Estimated by a model fitted to DFT

formula & theory & work of interfacial separation [J/m^2] \\
\hline
P21/c PrCuS2(001) on C2/c GdNbO4(110) & ML-estimated r2SCAN+rVV10 & 0.9 \\